Machine-learning estimates for real and hypothetical materials

| formula | symmetry | theory | static permittivity |
|---|---|---|---|
| Sc$_3$WO$_6$ | R32, no. 155 | ML-r2SCAN+U, with HSE06's ε∞ | 15.8 |
| NaPr2OsO6 | P21/c | ML-r2SCAN and HSE06 | 16.7 |
| RbLaSiS4 | P21 | ML-r²SCAN | 9.8 |
| Sc$_3$O$_4$Cl | Cmcm, no. 63 | ML-r²SCAN | 13.4 |
| C14H26N4O10 | P-1 | ML-r2SCAN+rVV10 and HSE06 | 4.24 |
| PdRuF$_6$ | R$\bar{3}$, no. 148 | ML-r2SCAN and HSE06 | 5.61 |
| K$_4$Sr$_9$Al$_3$P$_3$S$_{23}$ | P2/c, no. 13 | ML-r2SCAN and r2SCAN+rVV10 | 9.5 |
| Ti$_2$TcO$_6$ | P2/m, no. 10 | ML-r2SCAN+U, with HSE06's ε∞ | 74 |
| SrAg$_2$O$_4$ | I4$_1$/a, no. 88 | ML-r²SCAN | 10.5 |
| Eu2(CN2)F2 | P-3m1 | ML-r²SCAN | 9.0 |
| HfTc2RhF15 | R-3c | ML-r²SCAN | 6.10 |
| CsBiS$_2$ | Pbcm, no. 57 | ML-r²SCAN | 19.7 |
| ZrO(NO$_3$)$_2$ | C2/c, no. 15 | ML-r²SCAN | 7.5 |
| FeCr$_2$SeS$_3$ | Imm2, no. 44 | ML-r²SCAN | 13.9 |
| Ba3MgZn2O6 | P3112 | ML-r2SCAN+U and HSE06 | 15.7 |
| CdAl$_4$As$_4$S | Cm, no. 8 | ML-r2SCAN and r2SCAN+rVV10 | 10.2 |